Learned estimates of DFT results for materials that may not exist

[ML-r2SCAN meta-GGA] W-Si-Nb metallic glass (25 at.% Si and 9 at.% Nb, balance W) (remark: a learned potential made the glass; the modulus is about 15% above a fully relaxed glass's): Young modulus = 227 GPa
[ML-r²SCAN+rVV10] amorphous Sn60N30W10 oxide (remark: a learned potential made the glass): Young modulus = 86 GPa
[ML-r2SCAN meta-GGA] Y5Zr4Pb metallic glass (remark: a learned potential made the glass; the modulus is about 15% above a fully relaxed glass's): Young modulus = 48.7 GPa
[ML-r²SCAN+rVV10] amorphous boron aluminum zirconium oxide (B0.75Al0.13Zr0.12O1.56) (remark: a learned potential made the glass): Young modulus = 49.2 GPa
[ML-r²SCAN+rVV10] amorphous gallium tin zinc oxide (Ga0.45Sn0.45Zn0.1O1.675) (remark: a learned potential made the glass): Young modulus = 126 GPa
[ML-r²SCAN+rVV10] amorphous barium aluminum zirconium silicon oxide (Ba0.46Al0.24Zr0.19Si0.11O1.42) (remark: a learned potential made the glass): Young modulus = 61 GPa
[ML-r²SCAN+rVV10] amorphous tantalum magnesium oxide (Ta0.7Mg0.3O2.05) (remark: a learned potential made the glass): Young modulus = 101 GPa
[ML-r2SCAN meta-GGA] Fe-Ni-B metallic glass (17 at.% Ni and 16 at.% B, balance Fe) (remark: a learned potential made the glass; the modulus is about 15% above a fully relaxed glass's): Young modulus = 158 GPa
[ML-r²SCAN+rVV10] amorphous Ga59Si41 oxynitride with 46% N (remark: a learned potential made the glass): Young modulus = 137 GPa
[ML-r²SCAN+rVV10] a-Te-S-Sn (31 at.% S and 3 at.% Sn, balance Te) (remark: a learned potential made the glass): Young modulus = 18.3 GPa
[ML-r²SCAN+rVV10] a-Al-S-Se-Bi (24 at.% S, 24 at.% Se and 15 at.% Bi, balance Al) (remark: a learned potential made the glass): Young modulus = 40.5 GPa
[ML-r²SCAN+rVV10] a-B:H (38 at.% H, mass density 1.820 g cm⁻³) (remark: a learned potential made the glass): Young modulus = 163 GPa